Neural-network predictions for known or invented materials:

Calculations on Ba2EuNbO6 [No. 113] with ML-r²SCAN yield a m_e* of 10.5 m_0. Calculations on ordered In0.2Ga0.8As [No. 44] with ML-r²SCAN+rVV10 yield a m_e* of 0.057 m_0. Calculations on KPbLaBr6 [No. 163] with ML-r²SCAN+rVV10 yield a m_e* of 20.8 m_0. With ML-r²SCAN+rVV10, we obtain for Re3Se4Cl [No. 2] a m_e* of 1.60 m_0. With ML-r²SCAN, we obtain for Ba2SrMoN4 [No. 59] a m_e* of 0.76 m_0. Calculations on RbNaPbO2 [No. 12] with ML-r²SCAN+rVV10 yield a m_e* of 0.76 m_0. With ML-r²SCAN, we obtain for CdSm2PtO5 [No. 127] a m_e* of 0.54 m_0. Calculations on C12H16N2OTe [No. 2] with ML-r²SCAN+rVV10 yield a m_e* of 4.2 m_0. With ML-r²SCAN, we obtain for Cs4La3YSe8 [No. 166] a m_e* of 0.57 m_0. With ML-r²SCAN+rVV10, we obtain for Rb2TiSe3 [C2/c] a m_e* of 1.41 m_0. Calculations on Bi31MnO32Se16 [No. 99] with ML-r²SCAN yield a m_e* of 1.15 m_0. With ML-r²SCAN, we obtain for CsLi2Be6(BO3)5 [C2] a m_e* of 0.62 m_0. Calculations on CsKNaAlAs2 [Cc] with ML-r²SCAN+rVV10 yield a m_e* of 0.203 m_0. Calculations on TiSeS4 [Pmn21] with ML-r²SCAN+rVV10 yield a m_e* of 0.94 m_0. With ML-r²SCAN+rVV10, we obtain for Sr2Al2SiO7 [P-421m] a m_e* of 0.45 m_0. With ML-r²SCAN+rVV10, we obtain for AuBO3 [P21/m] a m_e* of 1.45 m_0. With ML-r²SCAN+rVV10, we obtain for C20H28Li2O26Zn [No. 12] a m_e* of 4.9 m_0. With ML-r²SCAN, we obtain for Na3MgCuF9 [No. 2] a m_e* of 13.3 m_0. With ML-r²SCAN, we obtain for ordered Na0.5Li0.5YO2 [No. 63] a m_e* of 0.77 m_0. Calculations on NdHg6Sb5Br10 [No. 205] with ML-r²SCAN+rVV10 yield a m_e* of 0.78 m_0. With ML-r²SCAN, we obtain for CBTS [No. 23] a m_e* of 0.47 m_0. With ML-r²SCAN, we obtain for NiMoRuF10 [No. 150] a m_e* of 23.1 m_0. Calculations on antimony trifluoride [No. 65] with ML-r²SCAN yield a m_e* of 0.94 m_0. With ML-r²SCAN+U+rVV10, we obtain for Mn(OH)F [No. 62] a m_e* of 0.46 m_0. With ML-r²SCAN+rVV10, we obtain for B28H16V4O2S2 [No. 2] a m_e* of 4.7 m_0. Calculations on Rb3Mg3As2O2F15 [No. 221] with ML-r²SCAN yield a m_e* of 0.74 m_0. Calculations on LaInP2S6 [No. 4] with ML-r²SCAN yield a m_e* of 2.10 m_0. Calculations on Mg2CdF6 [No. 73] with ML-r²SCAN yield a m_e* of 0.58 m_0. With ML-r²SCAN, we obtain for NaZnHSe [No. 166] a m_e* of 0.247 m_0. With ML-r²SCAN+U, we obtain for Ba7PdV6O21Br4 [No. 63] a m_e* of 15.4 m_0. With ML-r²SCAN, we obtain for Tl2AcPu3O12 [No. 15] a m_e* of 5.5 m_0. With ML-r²SCAN, we obtain for Rb6BeH8 [No. 225] a m_e* of 0.61 m_0.